Surrogate-model predictions

Si replacing N paired with the Ni interstitial (Si<sub>N</sub>–Ni<sub>i</sub>) in h-BN (space group P6<sub>3</sub>/mmc, No. 194) was studied in surrogate HSE06, where its binding energy of the complex (E<sub>F</sub> at the VBM, energy cost of separating the pair) equals 0 eV.

P replacing O paired with W replacing Hf (P<sub>O</sub>–W<sub>Hf</sub>) in HfZrO<sub>4</sub> (space group Pc, No. 7) (alloy in an ordered configuration) was studied in estimated HSE06, where its binding energy of the complex (P<sub>O</sub>′ + W<sub>Hf</sub>′′′ -> (P<sub>O</sub>–W<sub>Hf</sub>)′′′′, energy cost of separating the pair) equals 0.38 eV.

Within estimated HSE06, Ge replacing C paired with Lu replacing Si (Ge<sub>C</sub>–Lu<sub>Si</sub>) in beta-SiC is found to have a binding energy of the complex (Ge<sub>C</sub><sup>•</sup> + Lu<sub>Si</sub><sup>×</sup> -> (Ge<sub>C</sub>–Lu<sub>Si</sub>)<sup>•</sup>, energy cost of separating the pair) of 0.85 eV.

Lu replacing Hf paired with Mn replacing Hf (Lu<sub>Hf</sub>–Mn<sub>Hf</sub>) in HfO<sub>2</sub> (space group Pca2<sub>1</sub>, No. 29) was studied in estimated HSE06, where its binding energy of the complex (Lu<sub>Hf</sub>′ + Mn<sub>Hf</sub>′′′ -> (Lu<sub>Hf</sub>–Mn<sub>Hf</sub>)′′′′, energy cost of separating the pair) equals -0.37 eV.

Within estimated HSE06, substitutional Li paired with the Na interstitial (Li<sub>Si</sub>–Na<sub>i</sub>) in Si-I is found to have a binding energy of the complex (Li<sub>Si</sub>′ + Na<sub>i</sub><sup>•</sup> -> (Li<sub>Si</sub>–Na<sub>i</sub>)<sup>×</sup>, energy cost of separating the pair) of 0.84 eV.

Sc replacing Ti paired with Ta replacing Ti (Sc<sub>Ti</sub>–Ta<sub>Ti</sub>) in anatase TiO<sub>2</sub> was studied in surrogate HSE06, where its binding energy of the complex (Sc<sub>Ti</sub>′ + Ta<sub>Ti</sub><sup>•</sup> -> (Sc<sub>Ti</sub>–Ta<sub>Ti</sub>)<sup>×</sup>, energy cost of separating the pair) equals 0.07 eV.

In replacing Al paired with an Al vacancy (In<sub>Al</sub>–V<sub>Al</sub>) in wurtzite AlN was studied in ML-HSE06, where its binding energy of the complex (In<sub>Al</sub><sup>×</sup> + V<sub>Al</sub>′ -> (In<sub>Al</sub>–V<sub>Al</sub>)′, energy cost of separating the pair) equals 0.19 eV.

I replacing N paired with Li replacing Si (I<sub>N</sub>–Li<sub>Si</sub>) in β-Si<sub>3</sub>N<sub>4</sub> (space group P6<sub>3</sub>/m, No. 176) was studied in ML-HSE06, where its binding energy of the complex (I<sub>N</sub><sup>••</sup> + Li<sub>Si</sub>′′ -> (I<sub>N</sub>–Li<sub>Si</sub>)<sup>×</sup>, energy cost of separating the pair) equals 4.15 eV.

Nb replacing Zn paired with Sr replacing Ga (Nb<sub>Zn</sub>–Sr<sub>Ga</sub>) in InGaZnO<sub>4</sub> (space group P2/m, No. 10) (alloy in an ordered configuration) was studied in ML-estimated HSE06, where its binding energy of the complex (E<sub>F</sub> at the CBM, energy cost of separating the pair) equals 0.39 eV.

C replacing O paired with the Be interstitial (C<sub>O</sub>–Be<sub>i</sub>) in cubic Y<sub>2</sub>O<sub>3</sub> (space group Ia-3, No. 206) was studied in ML-estimated HSE06, where its binding energy of the complex (E<sub>F</sub> at midgap, energy cost of separating the pair) equals 1.01 eV.

Within surrogate HSE06, an O vacancy paired with the K interstitial (V<sub>O</sub>–K<sub>i</sub>) in cubic CeO<sub>2</sub> is found to have a binding energy of the complex (neutral pair from neutral constituents, energy cost of separating the pair) of -0.4 eV.

Within ML-predicted HSE06, substitutional S paired with the K interstitial (S<sub>C</sub>–K<sub>i</sub>) in diamond (C) is found to have a binding energy of the complex (S<sub>C</sub><sup>×</sup> + K<sub>i</sub><sup>•</sup> -> (S<sub>C</sub>–K<sub>i</sub>)<sup>•</sup>, energy cost of separating the pair) of 0.78 eV.

Fe replacing Zr paired with Ti replacing Zr (Fe<sub>Zr</sub>–Ti<sub>Zr</sub>) in monoclinic ZrO<sub>2</sub> (space group P2<sub>1</sub>/c, No. 14) was studied in estimated HSE06, where its binding energy of the complex (Fe<sub>Zr</sub><sup>×</sup> + Ti<sub>Zr</sub><sup>×</sup> -> (Fe<sub>Zr</sub>–Ti<sub>Zr</sub>)<sup>×</sup>, energy cost of separating the pair) equals 0.15 eV.

Within estimated HSE06, C on B's site next to Cl on As's site in cubic BAs (space group F-43m) is found to have a binding energy of the complex (C<sub>B</sub><sup>•</sup> + Cl<sub>As</sub><sup>×</sup> -> (C<sub>B</sub>–Cl<sub>As</sub>)<sup>•</sup>, energy cost of separating the pair) of 1.33 eV.

Within estimated HSE06, Y replacing Zn paired with the Cl interstitial (Y<sub>Zn</sub>–Cl<sub>i</sub>) in cubic ZnTe is found to have a binding energy of the complex (Y<sub>Zn</sub><sup>•</sup> + Cl<sub>i</sub><sup>•</sup> -> (Y<sub>Zn</sub>–Cl<sub>i</sub>)<sup>••</sup>, energy cost of separating the pair) of 0.06 eV.

Within ML-predicted HSE06, Sn replacing Al paired with an Al vacancy (Sn<sub>Al</sub>–V<sub>Al</sub>) in corundum (Al<sub>2</sub>O<sub>3</sub>) is found to have a binding energy of the complex (neutral pair from neutral constituents, energy cost of separating the pair) of 5.61 eV.

Within estimated HSE06, Li replacing Mg paired with N replacing O (Li<sub>Mg</sub>–N<sub>O</sub>) in periclase (MgO) is found to have a binding energy of the complex (E<sub>F</sub> at midgap, energy cost of separating the pair) of -0.63 eV.

F replacing Se paired with La replacing W (F<sub>Se</sub>–La<sub>W</sub>) in 2H-WSe<sub>2</sub> was studied in ML-estimated HSE06, where its binding energy of the complex (neutral pair from neutral constituents, energy cost of separating the pair) equals 2.25 eV.

Within ML-predicted HSE06, Al on Sc's site next to a vacancy of O in cubic Sc2O3 (space group Ia-3) is found to have a binding energy of the complex (E<sub>F</sub> at midgap, energy cost of separating the pair) of 0.66 eV.

Within ML-HSE06, K replacing Ga paired with P on the Ga site (K<sub>Ga</sub>–P<sub>Ga</sub>) in zinc-blende GaP is found to have a binding energy of the complex (E<sub>F</sub> at the VBM, energy cost of separating the pair) of 1.1 eV.

Within estimated HSE06, N replacing O paired with the Cu interstitial (N<sub>O</sub>–Cu<sub>i</sub>) in α-quartz SiO<sub>2</sub> (space group P3<sub>2</sub>21, No. 154) is found to have a binding energy of the complex (N<sub>O</sub>′ + Cu<sub>i</sub>′ -> (N<sub>O</sub>–Cu<sub>i</sub>)′′, energy cost of separating the pair) of -0.25 eV.

The Co interstitial paired with a Si self-interstitial (Co<sub>i</sub>–Si<sub>i</sub>) in zinc-blende SiGe (alloy in an ordered configuration) was studied in surrogate HSE06, where its binding energy of the complex (Co<sub>i</sub><sup>•</sup> + Si<sub>i</sub><sup>×</sup> -> (Co<sub>i</sub>–Si<sub>i</sub>)<sup>•</sup>, energy cost of separating the pair) equals 0.71 eV.

Within ML-predicted HSE06, Te replacing O paired with a La vacancy (Te<sub>O</sub>–V<sub>La</sub>) in hexagonal La<sub>2</sub>O<sub>3</sub> (space group P-3m1, No. 164) is found to have a binding energy of the complex (Te<sub>O</sub><sup>••</sup> + V<sub>La</sub>′′′ -> (Te<sub>O</sub>–V<sub>La</sub>)′, energy cost of separating the pair) of 3.19 eV.

A vacancy of As next to interstitial Na in zinc-blende GaAs (space group F-43m) was studied in ML-predicted HSE06, where its binding energy of the complex (V<sub>As</sub>′ + Na<sub>i</sub><sup>•</sup> -> (V<sub>As</sub>–Na<sub>i</sub>)<sup>×</sup>, energy cost of separating the pair) equals 0.81 eV.

Mo on Ga's site next to W on Ga's site in beta-Ga2O3 (space group C2/m) was studied in ML-estimated HSE06, where its binding energy of the complex (neutral pair from neutral constituents, energy cost of separating the pair) equals 0.16 eV.

Within ML-predicted HSE06, Al on Si's site next to Ge on Zr's site in ZrSiO4 (space group I41/amd) is found to have a binding energy of the complex (Al<sub>Si</sub><sup>×</sup> + Ge<sub>Zr</sub><sup>×</sup> -> (Al<sub>Si</sub>–Ge<sub>Zr</sub>)<sup>×</sup>, energy cost of separating the pair) of 0.58 eV.

Within surrogate HSE06, C replacing In paired with Mn replacing In (C<sub>In</sub>–Mn<sub>In</sub>) in zinc-blende InP (space group F-43m, No. 216) is found to have a binding energy of the complex (C<sub>In</sub><sup>•</sup> + Mn<sub>In</sub>′ -> (C<sub>In</sub>–Mn<sub>In</sub>)<sup>×</sup>, energy cost of separating the pair) of 0.38 eV.

A Re-for-Sn substitution next to a Zn-for-Sn substitution in rutile tin dioxide (space group No. 136) was studied in surrogate HSE06, where its binding energy of the complex (neutral pair from neutral constituents, energy cost of separating the pair) equals 5.01 eV.

Within estimated HSE06, In replacing Ga paired with La replacing Ga (In<sub>Ga</sub>–La<sub>Ga</sub>) in hexagonal GaN is found to have a binding energy of the complex (neutral pair from neutral constituents, energy cost of separating the pair) of -0.04 eV.

Al replacing Si paired with Fe replacing Si (Al<sub>Si</sub>–Fe<sub>Si</sub>) in sinoite (Si<sub>2</sub>N<sub>2</sub>O) was studied in ML-estimated HSE06, where its binding energy of the complex (Al<sub>Si</sub>′ + Fe<sub>Si</sub><sup>×</sup> -> (Al<sub>Si</sub>–Fe<sub>Si</sub>)′, energy cost of separating the pair) equals 0.3 eV.

Ge on Be's site next to Ti on Be's site in wurtzite BeO (space group P63mc) was studied in estimated HSE06, where its binding energy of the complex (Ge<sub>Be</sub><sup>••</sup> + Ti<sub>Be</sub><sup>•</sup> -> (Ge<sub>Be</sub>–Ti<sub>Be</sub>)<sup>•••</sup>, energy cost of separating the pair) equals -1.42 eV.